Estimates, from a fitted model

For each compound: ML-estimated band gap [eV]; ML-estimated thermal conductivity [W/(cm K)]
Cu$_{2}$NiGeSe$_{4}$, 1.12, 0.021
NdCu0.8Ni0.2O2, 2.72, 0.023
Rb$_{1.98}$Cs$_{0.02}$Zn$_{5}$As$_{4}$, 1.00, 0.015
CdTe$_{0.95}$S$_{0.05}$, 1.46, 0.028
Rb$_{5}$Li$_{6}$B$_{11}$Se$_{22}$, 2.82, 0.017
BeZnTe$_{2}$, 2.68, 0.11
Ga$_{0.7}$Al$_{1.3}$GeO$_{5}$, 6.28, 0.056
GdKSe$_{2}$, 3.10, 0.023
Mn$_{0.4}$Mg$_{1.6}$SiO$_{4}$ [Pnma, orthorhombic], 5.87, 0.036
La2Re2O7, 0.84, 0.032
Hg$_{2.82}$Co$_{0.18}$Te$_{2}$Br$_{2}$, 1.97, 0.0036
K$_2$ZnC$_2$O$_6$, 5.65, 0.018
Cu1.222Ga4.437Mn0.75Se7.591, 1.87, 0.024
Tl$_{3}$NS$_{3}$, 1.44, 0.0060
CoTeCl, 1.29, 0.028
Hg$_{2}$Zn$_{2}$BeTe$_{5}$, 1.20, 0.009
BaAg$_{0.5}$Cu$_{1.5}$SnS$_{4}$, 1.95, 0.0068
Cs2Zn3Se4, 3.19, 0.008
Zr$_{0.3}$Ti$_{2.7}$O$_{5}$, 0.46, 0.028
PbZr$_{0.56}$Ti$_{0.44}$O$_{3}$, 3.57, 0.016
In$_{0.95}$B$_{0.05}$N, 0.99, 0.31
Al$_{0.88}$Ga$_{0.12}$As$_{0.559}$Sb$_{0.441}$, 1.56, 0.10
Ga$_{2}$Al$_{2}$Ce$_{3}$Na$_{6}$N$_{10}$, 2.22, 0.031
Gd$_{0.9}$Eu$_{0.1}$H$_{3}$O$_{3}$, 5.56, 0.027
Hg$_{3}$Be$_{2}$K$_{3}$F$_{13}$, 4.68, 0.010
Ba$_{3}$Fe$_{2}$P$_{4}$O$_{16}$, 2.63, 0.028
MoK$_{3}$S$_{2}$O$_{2}$F, 3.22, 0.012
YCsTe$_{2}$, 2.46, 0.014
PbFe$_{3}$Cs$_{2}$I$_{8}$Cl$_{4}$, 2.19, 0.0045
BiSr$_{2}$PO$_{6}$, 3.52, 0.012
KTbZnSe3, 2.47, 0.013
Cd$_{0.999}$Ag$_{0.001}$I, 2.45, 0.0069